Estimated by a model fitted to DFT

Fe on Si's site next to Ga on Si's site in HfSiO4 (space group I41/amd) was studied in ML-estimated DFT-HSE06, where its E_bind (Fe_{Si}^+1 + Ga_{Si}^0 -> (Fe_{Si}–Ga_{Si})^+1, positive means attraction) equals 0.63 eV.
Within ML-estimated DFT-HSE06, F_{Si}-Ag_{Si} in diamond cubic Si (space group Fd-3m, #227) is found to have an E_bind (neutral defects, positive means attraction) of 2.83 eV.
Within estimated DFT-HSE06, Cr_{i}-Sn_{In} in bixbyite In2O3 (space group Ia-3, #206) (remark: shallow levels aren't counted) is found to have a transition level ε(+2/+1) measured from the VBM of 2.11 eV.
Cr_{i}-P_{Hf} in o-HfO2 (space group Pca2_1, #29) was studied in ML-predicted DFT-HSE06 (remark: shallow levels aren't counted), where its transition level ε(-1/-2) measured from the VBM equals 4.94 eV.
H_{i}-O_{La} in hexagonal La2O3 (space group P-3m1, #164) was studied in surrogate DFT-HSE06, where its E_bind (neutral defects, positive means attraction) equals 3.58 eV.
C on O's site next to interstitial H in theta-Al2O3 (space group C2/m) was studied in surrogate DFT-HSE06 (remark: shallow levels aren't counted), where its transition level ε(0/-1) measured from the VBM equals 4.43 eV.
Nb_{Zn}-F_{O} in monoclinic InGaZnO4 (space group P2/m, #10) (chemically ordered alloy) was studied in ML-predicted DFT-HSE06, where its E_bind (F_{O}^+1 + Nb_{Zn}^+3 -> (F_{O}–Nb_{Zn})^+4, positive means attraction) equals -1.02 eV.
Within ML-estimated DFT-HSE06, As on Ga's site next to Sr on Ga's site in zinc-blende GaAs (space group F-43m) is found to have an E_bind (As_{Ga}^+1 + Sr_{Ga}^-1 -> (As_{Ga}–Sr_{Ga})^0, positive means attraction) of 0.49 eV.
Within ML-predicted DFT-r2SCAN, tungsten hopping between interstitial positions in monoclinic ZrO2 (space group P2_1/c, #14) (q = +1) is found to have a migration barrier of 2.85 eV.
C_{P}-Be_{Ga} in cubic GaP was studied in ML-estimated DFT-HSE06, where its E_bind (neutral defects, positive means attraction) equals -0.41 eV.
O_{i}-Te_{O} in α-quartz SiO2 (space group P3_221, #154) was studied in ML-DFT-HSE06, where its E_bind (Te_{O}^+1 + O_{i}^0 -> (Te_{O}–O_{i})^+1, positive means attraction) equals 3.5 eV.
Within ML-DFT-HSE06, Se_{O}-Ca_{Mg} in B1 MgO (remark: shallow levels aren't counted) is found to have a transition level ε(+1/0) measured from the VBM of 1.24 eV.